Rough figures, taken from calculations and perturbed at random

Calculations on the Si vacancy immediately neighbouring Bi at a site normally held by Si in silicon with approximate HSE06 (remark: at or just beyond a band edge in HSE06) yield a ε(+2/+1) − E_V of 0.48 eV.
With approximate HSE06, we obtain for the Br interstitial with charge +1 in HfZrO4 (space group Pc) (ordered ferroelectric) an energy barrier for diffusion (excluding formation) (along [0 0 1]) of 1.43 eV.
Calculations on a nearest-neighbor pair of N replacing an O atom and Al substituting for Y in bixbyite Y2O3 with approximate HSE06 yield a depth of the +2/0 level below the CBM of 3.07 eV.
Calculations on a nearest-neighbor pair of a vacant N site and a C_B substitution in h-BN (space group P63/mmc) with approximate HSE06 (remark: C_B–v_N can rearrange into a lower defect) yield a ε(+1/0) above the valence band maximum of 2.46 eV.
With approximate HSE06, we obtain for Hf on Al's site next to Zr on Al's site in alpha-Al2O3 a charge-neutral pair binding energy of 1.87 eV.
With approximate HSE06, we obtain for a single N atom replacing O and substitutional Zr on the Ga site on neighbouring sites in β-Ga2O3 (space group C2/m) a E_B (neutral) of 1.85 eV.
Calculations on interstitially diffusing Mo carrying total charge +1 in WS2 (bulk 2H, unpaired electrons: 5) with approximate HSE06 (remark: r2SCAN's barrier changed by -0.10 eV from the smaller supercell to the larger, so it may not be converged in the cell's size) yield a migration barrier (within the (0 0 1) plane) of 0.62 eV.
Calculations on a vacant O site directly beside F occupying one O site in m-HfO2 with approximate HSE06 yield a position of the +1/0 level above the VBM of 4.85 eV.
With approximate HSE06, we obtain for a fluorine interstitial beside magnesium in place of one gallium atom in wurtzite GaN (remark: Mg_Ga–F_i can rearrange into a lower defect; F_i can rearrange into a lower defect) a binding energy in the neutral charge state of 1.86 eV.
With approximate r2SCAN, we obtain for Sb_i in charge state 0 in diamond (unpaired electrons: 1) a long-range migration barrier (in all three dimensions) of 5.57 eV.
With approximate hybrid DFT (HSE06), we obtain for arsenic at the silicon position paired with vanadium at the silicon position in 4H-silicon carbide a binding energy (positive if they attract) (between neutral defects) of 1.48 eV.
Calculations on N on the O sublattice and Al on the Ti sublattice on neighbouring sites in anatase TiO2 with approximate HSE06 yield a transition level for +4/+1 relative to the VBM of 2.33 eV.